Surrogate-model predictions

PdGe (101) with a TiSi2 (001) (Cmcm) overlayer by ML-predicted r²SCAN+rVV10 -> work of separation W_sep 2.4 J m-2
B6As (10-11) with a Dy (10-10) overlayer by ML-predicted r²SCAN+rVV10 (remark: this method failed a lab check: work of separation) -> work of separation W_sep 3.95 J m-2
CdCN2 (01-12) with a Bi2Ru2O7 (110) overlayer by ML-predicted r²SCAN+rVV10 (remark: this method failed a lab check: work of separation) -> work of separation W_sep 1.31 J m-2
Sb2Te2Se (0001) with an AuI (001) overlayer by ML-predicted r²SCAN+rVV10 -> work of separation W_sep 0.22 J m-2
TiAl3 (112) with a Hf2Te (001) overlayer by ML-predicted r²SCAN+rVV10 -> work of separation W_sep 1.63 J m-2
Pm-3m LaCd(111) on P63/mmc Ru(0001) by ML-predicted r²SCAN+rVV10 -> work of separation W_sep 3.08 J m-2
Os (10-11) with a ScAl3 (110) overlayer by ML-predicted r²SCAN+rVV10 -> work of separation W_sep 4.39 J m-2
Ta5B6 (111) with a NiS (11-20) overlayer by ML-predicted r²SCAN+rVV10 -> work of separation W_sep 2.95 J m-2
CaZnF4 (112) with a CeO2 (111) overlayer by ML-predicted r²SCAN+rVV10 -> work of separation W_sep 1.4 J m-2
Im-3m Mo(110) on F-43m ZnS(100) by ML-predicted r²SCAN+rVV10 (remark: this method failed a lab check: work of separation) -> work of separation W_sep 2.54 J m-2
W2B (101) with a Ru2Si (100) overlayer by ML-predicted r²SCAN+rVV10 -> work of separation W_sep 6.13 J m-2
Au(111) on Ta3N5(110) (pseudobrookite structure) by ML-predicted r²SCAN+rVV10 (remark: this method failed its lab check) -> work of separation W_sep 0.97 J m-2
Fm-3m Au(111) on P4/nmm ZrS(001) by ML-predicted r²SCAN+rVV10 -> work of separation W_sep 1 J m-2
VIr3 (100) with a Fe3Al (110) overlayer by ML-predicted r²SCAN+rVV10 -> work of separation W_sep 5.36 J m-2
SrCaGe (001) with a RuAl (110) overlayer by ML-predicted r²SCAN+rVV10 (remark: this method failed a lab check: work of separation) -> work of separation W_sep 1.97 J m-2
KNdS2 (0001) with a Ru (0001) overlayer by ML-predicted r²SCAN+rVV10 (remark: this method failed a lab check: work of separation) -> work of separation W_sep 0.51 J m-2
TaB (111) with an YAg (111) overlayer by ML-predicted r²SCAN+rVV10 -> work of separation W_sep 2.98 J m-2
RuAs2 (010) with a NaCl (110) overlayer by ML-predicted r²SCAN+rVV10 -> work of separation W_sep 0.52 J m-2
RbSmSe2 (10-14) with a MgCl2 (0001) overlayer by ML-predicted r²SCAN+rVV10 -> work of separation W_sep 0.22 J m-2
Hf2S (10-12) with an YbSi2 (11-20) overlayer by ML-predicted r²SCAN+rVV10 -> work of separation W_sep 2.48 J m-2
ZnCr2O4 (110) with a Sr4As2O (001) overlayer by ML-predicted r²SCAN+rVV10 -> work of separation W_sep 1.76 J m-2
Pnma Pt2Ge3(100) on R-3m AgInO2(01-12) by ML-predicted r²SCAN+rVV10 (remark: this method failed a lab check: work of separation) -> work of separation W_sep 1.46 J m-2
Y2MoO6 (100) with a Ga2AsP (001) [zincblende (100)] overlayer by ML-predicted r²SCAN+rVV10 -> work of separation W_sep 0.94 J m-2
Ge2As2Te5 (0001) with a PtS2 (0001) overlayer by ML-predicted r²SCAN+rVV10 -> work of separation W_sep 0.31 J m-2
Nb2C (100) with an Ag (111) overlayer by ML-predicted r²SCAN+rVV10 -> work of separation W_sep 2.53 J m-2
Pt(001) on Ti-ended Ti5Si3(10−11) (Mn5Si3 structure) by ML-predicted r²SCAN+rVV10 (remark: this method has passed no lab check, and failed one on pairs that react) -> work of separation W_sep 5.72 J m-2
Na (110) on a rutile-structured GeO2 (110) substrate by ML-predicted r²SCAN+rVV10 (remark: this method failed a lab check: a work of adhesion's change between two substrates) -> work of separation W_sep 1.54 J m-2
Li (110) with a Nb3Si2 (100) overlayer by ML-predicted r²SCAN+rVV10 -> work of separation W_sep 2.16 J m-2
SrTiN2 (001) with a ThO2 (110) overlayer by ML-predicted r²SCAN+rVV10 -> work of separation W_sep 1.43 J m-2
Pt2Ge (11-21) with a Ta2C (01-11) overlayer by ML-predicted r²SCAN+rVV10 -> work of separation W_sep 3.8 J m-2
Rb2S (110) with a KBr (110) overlayer by ML-predicted r²SCAN+rVV10 -> work of separation W_sep 0.35 J m-2
Bi2Te2S (0001) with a Gd2BiO2 (101) overlayer by ML-predicted r²SCAN+rVV10 (remark: this method failed a lab check: work of separation) -> work of separation W_sep 0.53 J m-2